Estimated by a model fitted to DFT

BaMoO3 (100)/NaF (100) interface | ML-predicted r²SCAN+rVV10 (remark: this method failed a lab check: work of separation) | interface separation energy 0.8 J m-2
interface between Ir (111) and NiSi (011) | ML-predicted r²SCAN+rVV10 (remark: this method has passed no lab check, and failed one on pairs that react) | work of interfacial separation per unit area 4.2 J m-2
ScSi (001)/Nb (110) interface | ML-predicted r²SCAN+rVV10 | interface separation energy 3 J m-2
Pm-3m YZn(100) on Pnma Sn2S3(001) | ML-predicted r²SCAN+rVV10 (remark: this method failed a lab check: work of separation) | interface separation energy 3.8 J m-2
TaGe2 (10-10)/MgAu (110) interface | ML-predicted r²SCAN+rVV10 | interface separation energy 2 J m-2
B6O (01-12)/Cs2ZrCl6 (100) interface | ML-predicted r²SCAN+rVV10 | interface separation energy 0.4 J m-2
Tl2PtCl6 (110)/AlAs (110) interface | ML-predicted r²SCAN+rVV10 | interface separation energy 0.4 J m-2
TiGe2 (111)/BaNb2O6 (001) interface | ML-predicted r²SCAN+rVV10 (remark: this method failed a lab check: work of separation) | interface separation energy 0.7 J m-2
Mo2N (101)/Ni3P (100) interface | ML-predicted r²SCAN+rVV10 | interface separation energy 5.2 J m-2
K2PdCl6 (111)/BaTe (100) interface | ML-predicted r²SCAN+rVV10 | interface separation energy 0.4 J m-2
P6222 NbGe2(10-11) on P42/mnm MoO2(100) | ML-predicted r²SCAN+rVV10 | interface separation energy 1.4 J m-2
ScGe (010)/Be (0001) interface | ML-predicted r²SCAN+rVV10 | interface separation energy 2.2 J m-2
ThRh3 (100)/SrSnO3 (010) interface | ML-predicted r²SCAN+rVV10 (remark: this method failed a lab check: work of separation) | interface separation energy 3.5 J m-2
NbRu (101)/Zn2SnO4 (001) [spinel (100)] interface | ML-predicted r²SCAN+rVV10 (remark: this method failed a lab check: work of separation) | interface separation energy 3 J m-2
HfW2 (111)/HoMg (100) interface | ML-predicted r²SCAN+rVV10 | interface separation energy 3.7 J m-2
CaTiO3 (010)/ZnAl2Se4 (100) interface | ML-predicted r²SCAN+rVV10 | interface separation energy 0.4 J m-2